To the reader: each result here is what a machine-learned model estimates the named functional would give, not a calculation or measurement. Some random noise has been added.

Using ML-HSE06, we find that the interstitial trapping energy (energy before capture minus energy after, neutral charge states throughout) for diamond cubic Si (Fd-3m) containing sodium at an interstitial site attached to a monovacancy with three Bi substituted in its first shell is 1.2 eV.
For an extra sodium atom between lattice sites bound to a complex of one vacancy and four Te on adjoining lattice sites in Si, the trap binding energy (last interstitial only, all species neutral, positive if trapped) expected from ML-HSE06 is 0.8 eV.
For the interstitial trapping energy (energy before capture minus energy after, neutral charge states throughout) of an interstitial chromium atom held at a complex of one vacancy and four B on adjoining lattice sites in Si, ML-HSE06 yields 2.45 eV.
When the (Pd_i–Cd_Ge) defect complex in zinc-blende SiGe (modeled as an ordered alloy) is treated with ML-HSE06, the association energy (neutral pair from neutral constituents, energy released on pairing) is 1.7 eV.
According to ML-r2SCAN, the interface segregation energy (lowest-energy interface site minus semiconductor bulk site) for indium at a site normally held by Ge at the interface between TiGe2 and Ge(111) (remark: an idealized interface) equals -0.7 eV.
The table lists the ML-HSE06 Eb for neutral pair from neutral constituents (energy released on pairing) for a titanium atom occupying a calcium lattice site adjacent to a lithium atom occupying a calcium lattice site in fluorite calcium fluoride as 7.2 eV.
With ML-r2SCAN+rVV10, the impurity-modified work of separation for an overlayer of Cu(111) on B-terminated aluminium diboride-structured MgB2(10-14) with 5.8 atoms of hydrogen per square nanometre at the buried interface (remark: this method has passed no lab check, and failed one on pairs that react) is 1.8 J m-2.
The ML-HSE06 data give the binding energy of the complex (isolated defects minus complex) for neutral defects for a vacancy of Zn next to As on S's site in zinc-blende ZnS (F-43m) as about 1.2 eV.
The table lists the ML-r2SCAN segregation energy (final minus initial energy as the dopant leaves the semiconductor interior for the best interface site) for oxygen at an interstitial site at the interface that SiGe(001) forms with Sc (remark: an idealized interface) as -2.62 eV.
The ML-HSE06 number for the incremental interstitial binding energy of an extra ruthenium atom between lattice sites trapped by the Se2V complex in diamond cubic silicon (Fd-3m, no. 227) (remark: all defects neutral) is 2.0 eV.
With exchange and correlation described by ML-r2SCAN, the segregation energy (energy change on moving the dopant from inside the semiconductor to its most stable interface site) for one lithium atom in an interstitial position sitting between the Au film and the Si(110) surface (remark: an idealized interface) is -1.12 eV.
The ML-r2SCAN result for the dopant segregation energy (best interface site relative to the semiconductor interior, negative if the interface is preferred) of the Se_Si substitutional defect at the interface of Si(110) with an overlayer of IrO2 (remark: an idealized interface) is about -1.6 eV.
Within the ML-HSE06 approximation, the binding energy (positive if they attract) (between neutral defects) for a nearest-neighbor Sb_Ge–Feᵢ pair in zinc-blende Si₀.₅Ge₀.₅ (F-43m, an ordered alloy) takes the value 0.33 eV.
